Estimates, from a fitted model

# ML-estimated bulk modulus B [GPa]; ML-estimated θ_D [kelvins]
Ag17Gd2 90, 199
CrNiTeO6 180, 533
MnNd2Se4 63, 223
AlCsS4Si 19, 219
Y0.96Sc0.04H2 80, 493
Ge0.95Pb0.05 71, 322
CoO4Yb 150, 408
CdBi2S6 47, 208